Predictions of a model fitted to DFT for materials that may not exist (not simulated directly).

ML-r2SCAN run on elemental phosphorus (P63/mmc), indium dissolved at low concentration finished: heat of solution from its element = 1.0 eV
ML-r²SCAN+D3 run on amorphous As43Ga7Se50 (remark: a learned potential made the glass) finished: formation energy = -0.1 eV/atom
ML-r²SCAN on a learned potential's paths run on CuO4V (P2/c), copper vacancy hopping, ion charge: 2, path: the easiest finished: migration barrier = 1.5 eV
ML-r²SCAN+rVV10 run on Bi2Fr2Pd (Cmcm) (remark: without LO-TO splitting) finished: highest zone-center phonon = 181 cm-1
ML-r2SCAN run on O7TeY3 (Cmcm), neutral Va_{O}, O-rich finished: formation energy = 2.3 eV
ML-r²SCAN+rVV10 run on CdO(100) covered by Zr3GeO8(001), fit 2 (remark: this method failed a lab check) finished: work of separation = 1.1 J/m²
ML-r²SCAN+rVV10 run on amorphous (Al2O3)0.6(HfO2)0.224(GeO2)0.112(SiO2)0.064 (remark: a learned potential made the glass) finished: formation energy = -3.2 eV/atom
ML-HSE06 run on Ba3As6O6N8 (P-3), La on Ba's site (remark: further charges may be stable) finished: transition level above valence band (0/-1) = 3.2 eV
ML-r²SCAN+U run on NbO6PZn2 (Pnma) finished: hole mass = 2.7 m_e
ML-r²SCAN+rVV10 run on C18H15ClN4O2 (P-1) finished: electron effective mass = 8 m_e
ML-r2SCAN run on CuKSe4Sm2(010) (Cmcm) finished: surface energy = 0.4 J/m2
ML-r²SCAN+rVV10 run on Pb(111) deposited on NaTaO3(120) (remark: this method failed a lab check) finished: work of separation = 0.3 J/m²
ML-HSE06 run on Ca5Te6Y (C2/m) finished: estimated band gap = 0.0 eV
ML-r²SCAN, quasi-harmonic to first order run on In2Se2Te (I41md) finished: mean linear thermal expansion at 300 K by r2SCAN = 9 10⁻⁶/K
ML-DD-RSH-CAM run on Be4TeSe3 (P-43m), Te on Be's site (remark: further charges may be stable) finished: transition level above valence band (0/-1) = 2.4 eV
ML-r²SCAN with HSE06 band edges run on MgSiP2 (Pna21), N on P's site (remark: further charges may be stable) finished: transition level above valence band (0/-1) = 2.4 eV
ML-r2SCAN run on amorphous SiO2/HfO2 with a mixed-oxide dipole layer (75% Gd, 25% In) (remark: a learned potential made the glass; this method failed a lab check; the HfO2 is largely crystalline) finished: threshold shift = -0.37 V
ML-r²SCAN with HSE06 band edges run on CuAl on AlN(0001) (remark: this method failed a lab check) finished: electron barrier = 2.5 eV
ML-HSE06 run on vanadia (Pnma), N_{O} (remark: further charges may be stable) finished: transition level above valence band (0/-1) = 2.1 eV
ML-r2SCAN run on Ca4Cd3Hf8O24Zn (Pm) finished: formation energy = -3.2 eV/atom
ML-r2SCAN run on AlCoGa4 (I4/mcm) finished: bulk modulus = 98 GPa
ML-r²SCAN with HSE06 band edges run on AlGeO3 (P-31m), F_{O} (remark: further charges may be stable) finished: transition level above valence band (+1/0) = 3.4 eV
ML-r²SCAN+rVV10 run on Cd4Mn3SnTe8 (R3m) finished: static dielectric constant = 13
ML-r²SCAN+rVV10 run on RuAl(110) on SiC(11−20) (4H structure) (remark: this method failed a lab check) finished: work of separation = 3.3 J/m²
ML-r2SCAN run on Sn2TiV5 (P-4m2) finished: bulk modulus = 118 GPa
ML-r2SCAN run on Nb8O6TaW2 (Immm) finished: bulk modulus = 246 GPa
ML-r²SCAN with HSE06 band edges run on PdTe/GaN(000-1) interface (remark: this method failed a lab check) finished: electron barrier = 2.0 eV
ML-r²SCAN+rVV10 run on amorphous Ge82Si11Mg7 oxide (remark: a learned potential made the glass) finished: Young's modulus = 50 GPa
ML-r²SCAN, from the Fermi surface run on AgNi3 (Pm-3m) finished: mean plasma frequency = 6.2 eV
an ML model of a dielectric-dependent hybrid + spin-orbit coupling run on Ba0.5Sr0.5TiO3/LaAl0.5Ga0.5O3 on SrTiO3(001) (remark: this method failed a lab check) finished: electron barrier from the first layer into the second = 2.1 eV
ML-r2SCAN run on Ir4NiV4 (I4/mmm) finished: plasma frequency = 3.4 eV
ML-r²SCAN0 run on Ba31YO31Sb (P4mm) finished: estimated band gap = 2.7 eV